Surrogate-model predictions for materials that may not exist (not first-principles results):

Compound & Theory & Remark & E [GPa] \\
\hline
strontium-germanium-selenium glass (31 at.% Sr, 59 at.% Ge and 10 at.% Se) & ML-r²SCAN+rVV10 & a learned potential made the glass & 46.3 \\
amorphous Sr45Sn34Se21 oxide & ML-r²SCAN+rVV10 & a learned potential made the glass & 61 \\
barium-selenium-sulfur glass (62 at.% Ba, 27 at.% Se and 11 at.% S) & ML-r²SCAN+rVV10 & a learned potential made the glass & 25.5 \\
amorphous Hf56Ti28La8Sc8 oxide & ML-r²SCAN+rVV10 & a learned potential made the glass & 133 \\
amorphous Y37Hf38Si22La3 oxide & ML-r²SCAN+rVV10 & a learned potential made the glass & 113 \\
glassy nickel-tungsten-zirconium (88 at.% Ni, 8 at.% W and 4 at.% Zr) & ML-DFT-r2SCAN & a learned potential made the glass; the modulus is about 15% above a fully relaxed glass's & 136 \\
amorphous Ga52Y48 oxide & ML-r²SCAN+rVV10 & a learned potential made the glass & 110 \\
Zn₂₆.₈Y₁₈.₆O₅₄.₆ glass & ML-r²SCAN+rVV10 & a learned potential made the glass & 97 \\
amorphous Zr47Ti40Hf13 oxide & ML-r²SCAN+rVV10 & a learned potential made the glass & 134 \\
Si₁₅.₈La₁₄.₇Al₆.₃O₆₃.₂ glass & ML-r²SCAN+rVV10 & a learned potential made the glass & 80 \\
Al₂₆.₁La₁₁.₁Ge₂.₄O₆₀.₅ glass & ML-r²SCAN+rVV10 & a learned potential made the glass & 107 \\
amorphous La45Sr36B14Al5 oxide & ML-r²SCAN+rVV10 & a learned potential made the glass & 64 \\